Surrogate-model predictions

crystal & functional & remark & W$_{sep}$ [J/m²] \\
\hline
Pmmm KAuO$_2$ (011)/P4$_2$/mnm TiO$_2$ (100) interface & surrogate r²SCAN+rVV10 & - & 0.73 \\
I4/mcm Zr2Si(101) on Fm-3m Ag(111) & surrogate r²SCAN+rVV10 & - & 2.26 \\
Cmcm TiSi$_2$ (001)/Pm$\bar{3}$m PrHg (100) interface & surrogate r²SCAN+rVV10 & - & 2.44 \\
I4/m Hf$_5$Te$_4$ (100)/Fd$\bar{3}$m YIr$_2$ (110) interface & surrogate r²SCAN+rVV10 & - & 2.73 \\
Mg (0001)–Hf-terminated HfB$_2$ (0001) interface & surrogate r²SCAN+rVV10 & this method has passed no lab check, and failed one on pairs that react & 2.63 \\
C2/m TaAs2(10-1) on P-3m1 NiTe2(0001) & surrogate r²SCAN+rVV10 & - & 0.54 \\
I4/mcm Ta$_2$Si (211)/I$\bar{4}$ Ti$_3$Ge (110) interface & surrogate r²SCAN+rVV10 & - & 3.69 \\
P3$_1$21 Se (10$\bar{1}$0)/P4bm Ba$_2$TiSi$_2$O$_8$ (100) interface & surrogate r²SCAN+rVV10 & - & 0.41 \\
Hf (0001)–Sn-terminated Zr$_2$SnC (0001) interface & surrogate r²SCAN+rVV10 & this method has passed no lab check, and failed one on pairs that react & 3.54 \\
Fm-3m TbAs(100) on P-43m Cu3VSe4(100) & surrogate r²SCAN+rVV10 & this method failed a lab check: work of separation & 1.04 \\
C2/m CoGe (001)/F$\bar{4}$3m AlSb (110) interface & surrogate r²SCAN+rVV10 & this method failed a lab check: work of separation & 2.14 \\
R$\bar{3}$m KDyS$_2$ (10$\bar{1}$4)/Pnma LaYO$_3$ (100) interface & surrogate r²SCAN+rVV10 & - & 1 \\
I4/mmm NbGa$_3$ (101)/P6$_3$/mmc Ti$_3$AlC$_2$ (0001) interface & surrogate r²SCAN+rVV10 & - & 3.76 \\
P63/mmc Re(10-11) on I-4 Cu2ZnSnSe4(100) & surrogate r²SCAN+rVV10 & this method failed a lab check: work of separation & 2.85 \\
P-3m1 SrMg2Bi2(10-11) on Pbcn AlTaO4(010) & surrogate r²SCAN+rVV10 & - & 1.02 \\
I4$_1$/a SrMoO$_4$ (001)/I4mm BaSrTi$_2$O$_6$ (110) [perovskite (100)] interface & surrogate r²SCAN+rVV10 & - & 1.25 \\